- SnCdHf$_{3}$Ba$_{3}$S$_{12}$ (P$\bar{3}$m1, trigonal): ML-G0W0 with spin-orbit coupling estimated electronic band gap 1.40 eV
- NpInI$_{6}$ (C2/m, monoclinic): ML-HSE06 estimated electronic band gap 0.79 eV
- BiInBa$_{2}$S$_{5}$ (Cmc2$_{1}$, orthorhombic): ML-HSE06 estimated electronic band gap 2.32 eV
- AlAgPd$_{4}$ (C2/m, monoclinic): ML-HSE06 estimated electronic band gap 0.00 eV
- LaTlTe$_{4}$ (P4/nbm, tetragonal): ML-GW (G0W0 from HSE06) estimated electronic band gap 0.97 eV
- Li3In7Ge2S8 (P1): ML-HSEsol estimated electronic band gap 1.92 eV
- Gd$_{4}$InH$_{3}$Br$_{8}$ (P$\bar{6}$m2, hexagonal): ML-HSE06 estimated electronic band gap 1.32 eV
- VCs$_{4}$Se$_{4}$ (I4$_{1}$/acd, tetragonal): ML-HSE06 estimated electronic band gap 1.70 eV
- BaCrMoTe4 (Pmma): ML-GW (G0W0 from r²SCAN) estimated electronic band gap 0.71 eV
- RaTeO$_{3}$ (P$\bar{4}$m2, tetragonal): ML-HSE06 estimated electronic band gap 3.93 eV
- InAuLa$_{2}$Se$_{5}$ (Cmc2$_{1}$, orthorhombic): ML-HSE06 estimated electronic band gap 1.13 eV
- Sn$_{4}$Mo$_{3}$PbO$_{12}$ (P$\bar{1}$, triclinic): ML-G0W0 with spin-orbit coupling estimated electronic band gap 1.63 eV
- Li7Ba6Cu3MgGe4Si2S24 (P2): ML-HSE06 estimated electronic band gap 2.94 eV
- C$_{14}$H$_{10}$IN$_{3}$O$_{2}$ (P2, monoclinic): ML-GW (G0W0 from r²SCAN) estimated electronic band gap 4.28 eV
- Tl$_{2}$RbF$_{7}$ (Cmmm, orthorhombic): ML-HSE06 estimated electronic band gap 3.86 eV
- Zn6Cd3Po2Bi8Te14Se5 (Cmc21): ML-G0W0 with spin-orbit coupling estimated electronic band gap 0.78 eV
- Li4SrLa3V6O18 (P4/mmm): ML-HSE06 estimated electronic band gap 0.41 eV
- Ge$_{3}$Te$_{4}$ (Fd$\bar{3}$m, cubic): ML-HSE06 estimated electronic band gap 0.00 eV
- Pb$_{2}$GeTe$_{3}$ (P3m1, trigonal): ML-HSE06 estimated electronic band gap 1.08 eV
- Cs$_{3}$SbO$_{4}$ (P4$_{1}$22, tetragonal): ML-GW (G0W0 from HSE06) estimated electronic band gap 5.57 eV
- SnHfY$_{4}$Sr$_{2}$O$_{12}$ (P2$_{1}$, monoclinic): ML-HSE06 estimated electronic band gap 5.60 eV
- UCd (I41/amd): ML-HSE06 estimated electronic band gap 0.00 eV
- AgSrLiSiS$_{4}$ (I$\bar{4}$, tetragonal): ML-HSE06+D3 estimated electronic band gap 2.92 eV
- HgNbTaKO$_{6}$F (Imma, orthorhombic): ML-HSE06 estimated electronic band gap 3.37 eV